Task: estimate the ML-r2SCAN result for tantalum indium silicide (TaInSi) in P4/nmm.
Answer: resistivity at 300 K 27 μΩ cm

Task: estimate the ML-r²SCAN+rVV10 with HSE06 band edges result for a film of NiFe₂O₄(011) (Imma) [spinel (111)] on Zr₃GeO₈(101) (I4̄2m).
Answer: valence offset (film less substrate) 1.2 eV

Task: estimate the ML model of a dielectric-dependent hybrid+SOC result for the β-AlGaO₃–β-Ga₁.₅In₀.₅O₃ heterointerface, coherently strained to (010)-oriented β-Ga₂O₃ (remark: this method failed a lab check).
Answer: hole barrier from the first layer into the second 0.0 eV

Q: What does an ML model of a dielectric-dependent hybrid+SOC give for the β-AlGa₀.₇₅In₀.₂₅O₃–β-Al₀.₂₅In₀.₂₅Ga₁.₅O₃ heterointerface, coherently strained to (010)-oriented β-Al₀.₅In₀.₂₅Ga₁.₂₅O₃ (remark: this method failed a lab check)?
A: The hole barrier from the first layer into the second is -0.1 eV.

Task: estimate the ML-r²SCAN+rVV10 result for CuTeSe3 in P-1.
Answer: plasma frequency 1.9 eV

Q: What does ML-HSE06+SOC give for the Ga₀.₄₃₇₅Al₀.₅₆₂₅As–In₀.₁₈₇₅Ga₀.₈₁₂₅As₀.₃₁₂₅P₀.₆₈₇₅ heterointerface, coherently strained to (001)-oriented GaSb (remark: this method failed a lab check)?
A: The hole barrier from the first layer into the second is -0.1 eV.

Q: What does ML-r²SCAN+rVV10 give for WO₃(001) (P4/nmm)/Na₂HgO₂(001) (I4/mmm) (remark: this method failed a lab check)?
A: The work of separation is 0.3 J/m².

Task: estimate the ML-r2SCAN result for Hf3InPbB4 in P3m1.
Answer: estimated band gap 0.0 eV

Task: estimate the ML-HSE06+SOC result for the GaAs–Al₀.₁₈₇₅Ga₀.₈₁₂₅As₀.₈₇₅P₀.₁₂₅ heterointerface, coherently strained to (001)-oriented Si₀.₅Ge₀.₅ (remark: this method failed a lab check).
Answer: hole barrier from the first layer into the second 0.2 eV

Task: estimate the ML-r2SCAN result for the dilute limit of Co doping in V in Pm3̄n.
Answer: heat of solution from its element -0.4 eV

Task: estimate the ML-r²SCAN+rVV10 result for sodium strontium tin chloride (Na₂SrSnCl₆) in R3.
Answer: formation energy -2.1 eV/atom

Q: What does ML-r2SCAN give for amorphous SiSeS (atomic ratio Si:Se:S = 15:43:42) (remark: a learned potential made the glass)?
A: The static dielectric constant is 5.7.

Q: What does ML-r²SCAN+rVV10 give for Ag2ScGaSe4 in I-4?
A: The hole mass is 1.8 m_e.

Task: estimate the ML-r2SCAN result for Ag4Sn3Mg in Immm.
Answer: bulk modulus 71 GPa

Q: What does ML-r²SCAN+rVV10 give for AuSn(101̄1) (P6₃/mmc)/AlSb(100) (F4̄3m), coincidence cell 2 (remark: this method failed a lab check)?
A: The work of separation is 1.5 J/m².

Task: estimate the ML-r2SCAN result for lanthanum indium oxide (La₅In₃O) in I4/mcm.
Answer: shear modulus 25 GPa

Q: What does ML-r²SCAN+rVV10 give for C12H14N2O2Se4 in Pm?
A: The hole mass is 3.2 m_e.

Task: estimate the ML-r2SCAN result for YAl4C3N in C2/m.
Answer: electron effective mass 0.4 m_e

Q: What does ML-HSE06+SOC give for Zn0.4375Cd0.5625Se/In0.75Ga0.25As0.625P0.375 on GaSb(001) (remark: this method failed a lab check)?
A: The electron barrier from the first layer into the second is -0.3 eV.

Q: What does ML-HSE06 give for CaZnGaIn intermetallic in F4̄3m?
A: The estimated band gap is 0.0 eV.

Q: What does ML-r2SCAN give for the a-SiO₂/a-HfO₂ heterostructure with a ternary oxide interlayer of 75 cation% Ag and 25 cation% Mg (remark: a learned potential made the glass; this method failed a lab check; the HfO2 is largely crystalline)?
A: The threshold shift is -0.86 V.

Task: estimate the ML-r2SCAN result for MoNi₂Pu₃Sr₃O₁₈ in C2/m.
Answer: shear modulus 40 GPa

Q: What does ML-r2SCAN give for Ni₃Si deposited on GaN(0001)?
A: The interface energy is 1.8 J/m².

Q: What does ML-r²SCAN with HSE06 band edges give for a Ba_Rb center in RbSO₃F in P2₁ (in the growth environment that most promotes this defect) (remark: further charges may be stable)?
A: The formation energy with Fermi level in mid gap is 0.6 eV.

Task: estimate the ML-r²SCAN+U result for Al2CrMoO6 in P-3m1.
Answer: electron effective mass 4 m_e

Q: What does ML-PBEsol give for the (112) face of Sr₆ScBi₃Au₉ intermetallic in C2/m?
A: The work function is 3.4 eV.

Task: estimate the ML-r²SCAN with HSE06 band edges result for Ni deposited on diamond(110) (remark: this method failed a lab check).
Answer: electron barrier 4.3 eV

Task: estimate the ML-r²SCAN+rVV10 result for Au(001) bonded to KCl(110) (remark: this method failed a lab check).
Answer: work of separation 0.4 J/m²

Q: What does ML-r2SCAN give for the (140) surface of Sr2Mn15ZnGa12 in Amm2?
A: The adsorption energy of Cl by r2SCAN is -2.3 eV.

Q: What does ML-r²SCAN+rVV10 give for Bi₂TeO₆(010) (Cmce)/MgF₂(100) (P4₂/mnm) (remark: this method failed a lab check)?
A: The work of separation is 1.2 J/m².

Q: What does ML-r²SCAN+rVV10 with HSE06 band edges give for monolayer PtSe2 on MoSi2(110) (remark: this method failed a lab check)?
A: The electron barrier is 0.8 eV.

Task: estimate the ML-r²SCAN+rVV10 with HSE06 band edges result for a Cl_S center in barium sulfide (BaS₂) in C2/c (remark: further charges may be stable).
Answer: transition level above valence band (0/-1) 1.5 eV